Rough figures, taken from calculations and perturbed at random

With approximate HSE06, we obtain for Na on Zn's site next to Si on Zn's site in wurtzite ZnO (remark: a level of Na_Zn may be missing) a Fermi-level-dependent binding energy at the conduction band's bottom of 1.57 eV.

Calculations on the S_N-Ti_Al pair in wurtzite AlN with approximate HSE06 yield a transition level for +1/0 relative to the VBM of 4.44 eV.

Calculations on B on Ge's site next to Ga on Ge's site in germanium with approximate HSE06 yield a neutral binding energy of -0.37 eV.

Calculations on the Be_Si-O_i complex in 4H-SiC [P63mc] with approximate HSE06 (remark: Be_Si–O_i can rearrange into a lower defect) yield a defect-pair binding energy for Be_Si(-2) + O_i(0) → Be_Si–O_i(-2) of 0.96 eV.

With approximate r2SCAN, we obtain for vacancy-mediated In_B (V_B partner) in the -3 charge state in BN [F-43m] (zinc-blende) a long-range migration barrier (in all three dimensions) of 3.77 eV.

With approximate HSE06, we obtain for Cl on the Se sublattice adjacent to a single Zn vacancy in zinc-blende ZnSe a binding energy, neutral complex from neutral partners of 2.98 eV.

Calculations on the Ti-on-Mo substitution in the first coordination shell of a vacant S site in 2H-MoS2 [P63/mmc] with approximate HSE06 yield a pair binding energy at total charge -1 of 0.29 eV.

Calculations on a H_i interstitial beside the oxygen vacancy in rutile TiO2 with approximate HSE06 (remark: sensitive to the host's soft mode; the atom fills the vacancy) yield a stabilization energy of the pair in v_O(0) + H_i(0) → v_O–H_i(0) of 0.54 eV.

With approximate HSE06, we obtain for the 1NN complex of Si at a site normally held by Hf with the Si-on-Hf substitution in zircon-type HfSiO4 a ε(+3/+2) measured down from the conduction band edge of 6.99 eV.

Calculations on Sb at a Si site paired with a Si interstitial in silicon with approximate HSE06 yield a +3/+2 ionization level above the VBM of 0.44 eV.

With approximate HSE06, we obtain for N on O's site next to Y on Hf's site in polar orthorhombic HfO2 an energy released by the reaction N_O(-1) + Y_Hf(-1) → N_O–Y_Hf(-2) of -0.36 eV.

Calculations on the Cl_O-N_O pair in cuprite Cu2O with approximate HSE06 (remark: Cl_O–N_O can rearrange into a lower defect) yield a transition level above valence band (+1/0) of 0.12 eV.

Calculations on the +5 state of interstitial P in GeO2 (rutile) with approximate HSE06 (remark: r2SCAN's barrier changed by +0.40 eV from the smaller supercell to the larger, so it may not be converged in the cell's size) yield an activation energy for migration (along [0 0 1]) of 1.56 eV.

Calculations on Na_Cd bound to a nearest-neighbour Cd vacancy [-3] in CdTe [F-43m] (zinc-blende) with approximate r2SCAN (remark: The guest and the vacancy have formal charges of one sign, so they may repel, and be kept together only by the definition; In r2SCAN a form with the empty site further from the guest, or the host further rearranged, lies up to 0.2 eV below the lowest compact form) yield a rate-limiting migration barrier (in all three dimensions) of 0.63 eV.

With approximate r2SCAN, we obtain for Sn in interstitial configuration carrying total charge +4 in LaAlO3 [R-3c] (rhombohedral) (remark: In r2SCAN a form with the displaced host atom further from the guest, or the host further rearranged, lies up to 0.5 eV below the lowest compact form) a migration enthalpy (in all three dimensions) of 2.47 eV.

With approximate r2SCAN, we obtain for the Ru_Al-V_Al pair in Al [Fm-3m] (fcc) a migration barrier (in all three dimensions) of 2.01 eV.